Machine-learning estimates, not calculations

Q: What does ML-predicted HSE06 give for a nearest-neighbor pair of a chromium interstitial and selenium replacing a silicon atom in 4H-SiC (P63mc) (remark: shallow levels aren't counted)?
A: The +1/0 level relative to the VBM is 2.37 eV.

Q: What does ML-estimated HSE06 give for Ag on Al's site next to interstitial K in α-Al2O3?
A: The energy lowering upon pairing, Ag_Al(+1) + K_i(+1) → Ag_Al–K_i(+2) is 0.18 eV.

Task: estimate the ML-estimated HSE06 result for the Cu_i-Cu_i pair in monoclinic HfO2 (P21/c).
Answer: stabilization energy of the pair in Cu_i(+1) + Cu_i(+2) → Cu_i–Cu_i(+3) -0.09 eV